formula & symmetry & method & remark & first-order pressure coefficient of the electronic gap [meV/GPa] \\
\hline
BiZnO3 & R-3 & ML-r²SCAN & - & 10 \\
LiGaBr4 & Pnna & ML-r2SCAN+rVV10 & - & -44 \\
Ca2ZnF6 & P42/mnm & ML-r2SCAN+U & - & 23 \\
Sr5Sc4WO15 & C2/m & ML-r2SCAN+U & - & 1 \\
BaSrMgAsP & Cmc2_1 & ML-r2SCAN+rVV10 & - & -43 \\
Cs2SnI2Br2 & I4/mmm & ML-r2SCAN+rVV10 & - & -146 \\
NaInSeS & I2_12_12_1 & ML-r2SCAN+rVV10 & - & 38 \\
HPb3IO3 & C2 & ML-r2SCAN+rVV10 & - & -76 \\
Zr2TeS3 & Pbcn & ML-r2SCAN+rVV10 & - & -71 \\
Be3InPS3 & R3m & ML-r2SCAN+rVV10 & - & -26 \\
Ba3Mn2Sn4O14 & C2 & ML-r2SCAN+U & - & 11 \\
Rb8Cr3SO16 & Cc & ML-r²SCAN & - & 9 \\
Mn2Ti3Ir(AsO4)6 & R3 & ML-r2SCAN+U & - & -11 \\
Ba11NbCo8O27 & R3m & ML-r2SCAN+U & - & -14 \\
FeInO2F2 & Pmm2 & ML-r2SCAN+U+rVV10 & - & 7 \\
CaNiO2 & C2/c & ML-r2SCAN+U & - & -1 \\
Li2As2H6ICl & C2/c & ML-r2SCAN+rVV10 & - & 17 \\
K2BaTa6Cl18 & R-3 & ML-r²SCAN & - & -13 \\
SrAu2GeSe3S & P1 & ML-r2SCAN+rVV10 & - & -190 \\
Cu2Ga2TeS3 & C2 & ML-r²SCAN & - & 55 \\
Ba8Fe2Ru2O13 & C2/m & ML-r2SCAN+U & - & 0 \\
CaLuOF3 & Pm & ML-r²SCAN & - & 42 \\
KMg4V3O12 & C2/m & ML-r²SCAN & - & 11 \\
K3PtF & Pm-3m & ML-r²SCAN & - & 16 \\
S2ZrO8 & P-3m1 & ML-r2SCAN+rVV10 & - & 10 \\
In2SnS & I-42d & ML-r2SCAN+rVV10 & - & 95 \\
Fr2LiGdBr6 & Fm-3m & ML-r2SCAN+rVV10 & - & 44 \\
PbBi2Ti2O9 & P6_3/mmc & ML-r²SCAN & - & 12 \\
NaMo3O8 & C2/m & ML-r2SCAN+U & - & -20 \\
C10F12I10S8 & P-1 & ML-r2SCAN+rVV10 & - & -47 \\
DyGaSn2O7 & P2/m & ML-r²SCAN & 4f levels left out & 46 \\